Estimated by a model fitted to DFT

monoclinic HfO2 [P21/c], complex of substitutional Sr on the Hf site and the Na interstitial at nearest-neighbour separation by ML-estimated HSE06 → binding energy (positive if they attract) (Fermi level at the host's own trapped hole's level) -0.19 eV